Surrogate-model predictions

ML-estimated r2SCAN+rVV10 run on Fm-3m PtIn2(111) on P-3m1 CaMg2N2(0001) (remark: this method failed a lab check: work of separation) finished: ideal work of separation (W_sep) = 1.05 J/m²
ML-estimated r2SCAN+rVV10 run on cuprite cuprous oxide (110) on a rhombohedral RbSmS2(10-14) substrate finished: ideal work of separation (W_sep) = 1.28 J/m²
ML-estimated r2SCAN+rVV10 run on yttrium orthoaluminate (001) (orthorhombic perovskite structure)–titanium nitride (001) interface (remark: this method failed a lab check: a work of adhesion's change between two substrates) finished: separation work = 1.49 J/m²
ML-estimated r2SCAN+rVV10 run on I4/mcm CoSn2(100) on P63mc CdS(10-10) (remark: this method failed a lab check: work of separation) finished: ideal work of separation (W_sep) = 0.67 J/m²
ML-estimated r2SCAN+rVV10 run on B2 TbMg(110) on an AlB2-type yttrium disilicide (11-20) substrate finished: ideal work of separation (W_sep) = 1.84 J/m²
ML-estimated r2SCAN+rVV10 run on trigonal dititanium oxide (0001) on a hexagonal Hf5Ge3(10-10) substrate finished: ideal work of separation (W_sep) = 4.16 J/m²
ML-estimated r2SCAN+rVV10 run on P63/mmc Ta2GaC(0001) on R-3c Al2O3(0001) (remark: this method failed a lab check: work of separation) finished: ideal work of separation (W_sep) = 1.46 J/m²
ML-estimated r2SCAN+rVV10 run on hexagonal zinc oxide (10-10) on a cubic silicon(100) substrate finished: ideal work of separation (W_sep) = 1.6 J/m²
ML-estimated r2SCAN+rVV10 run on body-centered tetragonal indium(001) on a tetragonal niobium phosphide (101) substrate finished: ideal work of separation (W_sep) = 2 J/m²
ML-estimated r2SCAN+rVV10 run on cubic MgRh2O4(100) on a PbFCl-type barium hydride chloride (101) substrate finished: ideal work of separation (W_sep) = 1.65 J/m²
ML-estimated r2SCAN+rVV10 run on hexagonal dysprosium(10-10) on a tetragonal bismuth oxybromide (001) substrate (remark: this method failed a lab check: work of separation) finished: ideal work of separation (W_sep) = 1.21 J/m²
ML-estimated r2SCAN+rVV10 run on delafossite PtCoO2(11-20) on a tetragonal magnesium fluoride (100) substrate (remark: this method failed a lab check: work of separation) finished: ideal work of separation (W_sep) = 1.03 J/m²